To the reader: each result here is what a machine-learned model estimates the named functional would give, not a calculation or measurement. Some random noise has been added.

The bulk-to-interface transfer energy (dopant energy at the best interface site minus that in the semiconductor) obtained with ML-r2SCAN for an extra Nb atom between lattice sites sitting between the CaAl2 (relaxed from COD 1010450) film and the Si(001) surface (remark: an idealized interface) is -0.8 eV.
The short answer is that the ML-HSE06 binding energy for Be substituting for Ge paired with the S interstitial at nearest-neighbour distance in SiGe, ordered as zinc blende (the real alloy is random) (remark: all defects neutral) is 1.4 eV.
In ML-HSE06, the pairwise binding energy associated with the Ag_i defect as a nearest neighbour of an interstitial Ni atom in bulk 2H-MoS2 (remark: all defects neutral) is 0.4 eV.
Within the ML-HSE06 approximation, the binding energy (cost of moving the two defects far apart, all species neutral) for the Ag_Hf substitutional defect and a single Ba atom replacing Si on neighbouring sites in hafnon, HfSiO4 takes the value 0.52 eV.
For reference, the ML-r2SCAN work of separation (relaxed, with the impurity staying on whichever surface gives the lower energy) for Au(111)/B-type pentoxide-type Nb2O5(111) with 5.0 atoms of O per square nanometre between film and substrate (remark: not checked against measurements) is 0.4 J/m².
For a system consisting of an overlayer of In(101) on Ta-ended TaN(0001) (tungsten carbide structure) with 9.0e14 atoms/cm² of H at the buried interface (remark: this method has passed no lab check, and failed one on pairs that react), the ML-r2SCAN+rVV10 work of separation (relaxed, with the impurity staying on whichever surface gives the lower energy) is about 1.6 J/m2.
ML-r2SCAN predicts the work of adhesion (energy per area to part the interface into relaxed surfaces, leaving the impurity where the energy is lower) for the Sn(100)/RuB2(210) (ruthenium diboride structure) boundary decorated with Cl at 1.25 monolayer coverage (remark: not checked against measurements) to be about 0.7 J/m2.
[ML-HSE06] The neutral-pair binding energy (positive when the pair is more stable than its separate neutral parts) for the H_i defect immediately neighbouring Co occupying one Cu site in Cu2O (Pn-3m) is 2.1 eV.
The ML-HSE06 prediction for the association energy (energy released on pairing, with all species neutral) of a single Cu atom replacing Si and a single Mn interstitial on neighbouring sites in silicon is 2.05 eV.
With the ML-HSE06 functional, the defect binding energy (pair and separate parts all uncharged, positive means bound) for Br on the S sublattice in the first coordination shell of a single Nb adatom in monolayer MoS2 works out to 2.7 eV.
